This document contains no calculations or measurements, only machine-learned estimates of what each named method would give. Some random noise has been added.

Estimated relaxed film-substrate work of separation for an interface holding 4.9 atoms of Cr per square nanometre between Pd(001) and W-ended W2B(001) (CuAl2 structure) (remark: this method has passed no lab check, and failed one on pairs that react) (ML-predicted r2SCAN+rVV10): 5.21 J/m2.
Entry for Be occupying one Si site at the interface between Hf2Cu and Si(001) (remark: an idealized interface): ML-predicted r2SCAN interface segregation energy = -2.2 eV.
For the relaxed interfacial work of separation of Fe(110) in contact with Co2Si-type Ni2Si(210) across an interface containing 12.9 atoms of S per square nanometre (remark: not checked against measurements), ML-predicted r2SCAN yields 0.7 J/m2.
What does ML-predicted HSE06 give for the pair dissociation energy (energy needed to split the neutral pair into isolated neutral defects) of the 1NN complex of Mn on the Zn sublattice with S occupying one O site in ZnO (P63mc)? -0.07 eV.
For the interstitial trapping energy (energy before capture minus energy after, neutral charge states throughout) for a vacancy with two B on neighbouring lattice sites in germanium with an extra Nb atom between lattice sites attached, the ML-predicted HSE06 value is 4.5 eV.
Using ML-predicted r2SCAN, we find that the interfacial work of separation for Al-ended Ta2AlC(0001) (211 MAX structure) covered first with 6.1e14 H atoms per square centimetre and then with In(101) (remark: not checked against measurements) is 0.80 J/m2.
ML-predicted r2SCAN+rVV10 | TiN(001) on monazite-type LaPO4(010) with 4.6 atoms/nm² of F between them (remark: this method failed a lab check: a work of adhesion's change between two substrates) | work of separation (relaxed separated slabs minus the joined interface, per unit area, with the impurity on its preferred side) | 0.8 J/m²
